A fitted model's guesses (not first-principles results).

When orthorhombic BeIn2S4 (Pnma, orthorhombic) is calculated with ML-HSE06, the predicted bandgap is 2.46 eV.

We ran ML-HSE06 on orthorhombic Ag2HfS2Sb6Sc3 (Pmm2, orthorhombic) and found that its predicted bandgap is 0.00 eV.

When orthorhombic Cd11Se24W (C222, orthorhombic) is calculated with ML-HSE06, the predicted bandgap is 0.90 eV.

We ran ML-HSE06 on orthorhombic CuGa3P2Se2 (Fmm2, orthorhombic) and found that its predicted bandgap is 1.43 eV.

We ran ML-HSE06 on monoclinic Al4BeS7 (C2/m, monoclinic) and found that its predicted bandgap is 2.26 eV.

We ran ML-HSE06 on Te3Sr2Bi4 (C2/m) and found that its predicted bandgap is 0.00 eV.

We ran ML-HSE06 on orthorhombic BaGa4O8Pb (Imm2, orthorhombic) and found that its predicted bandgap is 4.85 eV.

We ran ML-HSE06 on KRbPaCl6 (P-31c) and found that its predicted bandgap is 3.43 eV.

We ran ML-HSEsol on orthorhombic CaSc2Te4 (Pnma, orthorhombic) and found that its predicted bandgap is 1.00 eV.

We ran ML-HSE06 on cubic O27Pb26Pt (F-43m, cubic) and found that its predicted bandgap is 2.14 eV.

We ran ML-HSE06 on Mg12Cd8Hg5S25 (P21/c) and found that its predicted bandgap is 2.47 eV.

We ran ML-HSE06 on orthorhombic Mn6Nd3O20Sb2V (Pbam, orthorhombic) (remark: 4f levels left out) and found that its predicted bandgap is 1.80 eV.

We ran ML-HSE06 on tetragonal Ge2SbSr5 (I4/mcm, tetragonal) and found that its predicted bandgap is 0.03 eV.

When orthorhombic CuGa2N2O (Cmc21, orthorhombic) is calculated with ML-HSE06, the predicted bandgap is 0.96 eV.

We ran ML-HSE06 on triclinic Sc2Se5Sn (P-1, triclinic) and found that its predicted bandgap is 1.02 eV.

We ran ML-G0W0 with spin-orbit coupling on Ca4Ta2O9 (P-3c1) and found that its predicted bandgap is 7.02 eV.